ScSn3 (space group Ibam), Sc vacancy diffusion, path: the easiest by ML-r²SCAN on a learned potential's paths → migration barrier 1.5 eV
Bi3Fr3P2Sb3Ti (space group I212121) by ML-DFT (r2SCAN) → shear modulus 6 GPa
NaSbO3–LaAl0.5In0.5O3 heterointerface (substrate: SrHf0.25Ti0.75O3(001)) by an ML model of a dielectric-dependent hybrid + SOC (remark: this method failed a lab check) → electron barrier from the first layer into the second 3.8 eV
La13.2Si11.3Al8.7Y4.5O62.3 glass by an ML model of a learned potential → density 4.4 g/cm³
Pb5SbTe4 (space group I4/mmm), (1 1 0) slab by ML-r²SCAN+rVV10 → work function 4.3 eV
Sr19.8Ga18.5Sc5.7O56 glass by ML-hybrid DFT (HSE06) (remark: a learned potential made the glass) → estimated gap with tail states 4.4 eV
InMgSc2 (space group Cmcm), (2 2 1) slab by an ML model of the study of adsorption in HSE06 (starting from r²SCAN's structures) → adsorption energy of O by HSE06 -3.5 eV
Ca3Ga4P12Sr9 (space group P-1) by ML-hybrid DFT (HSE06) → estimated band gap 1.6 eV